Estimates, from a fitted model

Columns: ML-estimated volume per atom [Å³]; ML-estimated melting temperature [K]
Ag$_7$BaCs$_3$Se$_6$, 28.2 1148
Dy$_{0.94}$Er$_{0.06}$CrO$_3$, 11.02 2647
TiH$_4$O$_2$F$_3$, 9.68 547
Sc2Fe3V, 14.82 1465
MgGd$_2$Se$_2$O$_2$, 19.60 1924
AgNi$_4$As$_3$O$_{12}$, 10.99 1469
Rb3ZnP2SeN3O4, 18.10 988
EuO$_{0.7}$F$_{0.3}$BiPb$_2$, 27.1 968
Os$_2$HoBrO$_5$ (P$\bar{1}$), 14.61 1527
Rb2MnP2Se6, 29.2 878
RhErSb, 20.6 1841
H3AuOF6, 11.70 325
Ni$_2$S, 12.52 1208
PAuH5Pd5BrO, 12.45 830
SrTi$_{0.9}$V$_{0.1}$O$_3$, 11.85 2134
Tm$_2$RbCl$_5$, 27.9 976
CoH$_8$C$_4$SBrO, 11.38 441
PbTiSm$_2$O$_6$, 13.96 1883
SmPSe$_4$ (I4$_1$/acd), 26.7 1183
AgZrCsSe$_3$, 27.9 1270
Ti$_2$Y$_2$BaO$_7$F$_2$, 13.23 1838
Y3PbO, 21.8 2017
NaRb$_2$PO$_4$, 16.19 1228
Rb$_2$SnCl$_{5.4}$Br$_{0.6}$, 29.4 776